Estimated by a model fitted to DFT

SiC [F-43m], Ti migration by the vacancy mechanism, 3C, on Si's site, paired with a vacancy of Si, charge -2 by surrogate r2SCAN → long-range migration barrier 4.14 eV
polar orthorhombic HfO2, diffusing In interstitials carrying total charge +1 by ML-predicted r2SCAN → migration barrier 1.64 eV